Approximate values from a learned model (not first-principles results)

Formula, Space group, Functional, Result
ZnBAsO, R3m, ML-DFT (r2SCAN), hole mass (in the ab plane) 0.276 m_e
Hf2NbTl, P4/mmm, ML-DFT (r2SCAN), hydrostatic bulk modulus 118 GPa
LaY, P4/mbm, ML-DFT (r2SCAN), mean sound speed 2.20 km/s
Eu₂Gd₃Bi₃O₈F₈, P-1, ML-r2SCAN+rVV10 shifted to the HSE06 gap, predicted onset above band gap 0.037 eV
YPrSb₂, R-3m, ML-r2SCAN+rVV10, interband ε2 (2 eV) 11.2
Ca₃TeO₆, Cmme, ML-DFT (r2SCAN), longitudinal sound speed 6.99 km/s
PtPd4S, Pmmm, ML-DFT (r2SCAN), reflectance (450 nm) 55.4 %
TaI3, Cmcm, ML-r2SCAN+rVV10, widest phonon gap 12 cm-1